Estimates for ideal, clean interfaces

* film of Cmcm Pd3S(001) on F-43m ThNiSn(110): surrogate r²SCAN+rVV10 (remark: this method failed a lab check: work of separation) W_sep 3.14 J m⁻²
* C2/m TaAs2(20-1) on I4/mmm Sr4As2O(001): surrogate r²SCAN+rVV10 (remark: this method failed a lab check: work of separation) W_sep 0.97 J m⁻²
* film of I4/mcm Ta2Ni(110) on P6_3/mmc Re(0001): surrogate r²SCAN+rVV10 W_sep 5.66 J m⁻²
* Fm-3m LaMg3(110) on I41/amd TiO2(101): surrogate r²SCAN+rVV10 (remark: this method failed a lab check: work of separation) W_sep 1.62 J m⁻²
* K(110)/Ta2C(01−12): surrogate r²SCAN+rVV10 (remark: this method has passed no lab check, and failed one on pairs that react) W_sep 1.05 J m⁻²
* film of Pm-3m Cu3Au(110) on P-3m1 Tm2O2S(0001): surrogate r²SCAN+rVV10 (remark: this method failed a lab check: work of separation) W_sep 1.34 J m⁻²
* TiN(001) on Sn-ended Ti2SnC(0001) (211 MAX structure): surrogate r²SCAN+rVV10 (remark: this method has passed no lab check, and failed one on pairs that react) W_sep 1.52 J m⁻²
* film of Fm-3m InTe(111) on R-3m NaRhO2(10-14): surrogate r²SCAN+rVV10 (remark: this method failed a lab check: work of separation) W_sep 0.92 J m⁻²